Surrogate-model predictions

TiC(100)/KSmS2(10-14) interface by ML-r2SCAN+rVV10 (remark: this method failed a lab check: work of separation) → work of separation W_sep 0.7 J/m^2
Co2Si(100)/TbHg(110) interface by ML-r2SCAN+rVV10 → work of separation W_sep 3.5 J/m^2